Values estimated by a neural network (not simulated directly)

Compound & Space group & Theory & Remark & Result \\
\hline
RbHo2Cu3S5 & Cmcm & ML-r2SCAN & without LO-TO splitting & top zone-centre optical mode 349 cm^-1 \\
non-crystalline Ge–Si–Sb (18 at.% Ge, 37 at.% Si and 45 at.% Sb) & - & an ML model of a learned potential & - & mass density 4.88 g/cc \\